Approximate values: calculated results with some random noise added.

For migration of the hydrogen interstitial in stannic oxide (SnO$_{2}$) (P4$_{2}$/mnm, tetragonal, rutile, q = +1), the approximate r²SCAN three-dimensional diffusion barrier (upper limit) is 1.65 eV.
In the approximate r²SCAN description of the tin-nitrogen pair (Sn$_{\mathrm{Hf}}$–N$_{\mathrm{i}}$) in monoclinic hafnia, the charge-state transition level (+/2+) referenced to the VBM is 1.11 eV.
Method: approximate r²SCAN+rVV10 with HSE06 band edges; property: CBM of PbFI relative to SnSe$_{2}$; structure: PbFI on SnSe2; value: about 1.0 eV.
In approximate HSE06+SOC, the segregation energy E$_{seg}$ from the bulk associated with a substitutional sulfur impurity at the a-Ti$_{0.33}$(Si,Ge)0.67-on-Si$_{0.5}$Ge$_{0.5}$ contact (sample 4, atomic plane 4, Si site 2, first shell of 3 Ge and 1 Si) is -0.3 eV.
In the case of Hf$_{2}$Cu on top of diamond (001) (remark: this method failed its lab check), the Schottky barrier height for holes from approximate r²SCAN with HSE06 band edges is 1.4 eV.
When a beryllium–oxygen divacancy (Vac$_{\mathrm{Be}}$–Vac$_{\mathrm{O}}$) in wurtzite beryllia (P6$_{3}$mc, hexagonal) is treated with approximate r²SCAN, the charge-state transition level (0/+) referenced to the VBM is about 1.37 eV.
Approximate r²SCAN+rVV10 puts the interfacial work of separation for an Ag (111)/Nb-terminated Nb$_{2}$AlC (0001) stack at 3.57 J/m².
The predicted segregation energy from bulk InP for the Ge-for-Ga or Ge-for-In substitution at the heterointerface of In$_{0.5}$Ga$_{0.5}$As on (001)-oriented InP (1.43 × 10¹⁴ atoms per square centimeter), using approximate HSE06, is about -0.17 eV.
Property: grain boundary segregation free energy; system: Bi in an hcp Co matrix (T = 600 K); approximate r²SCAN value: about -0.54 eV.
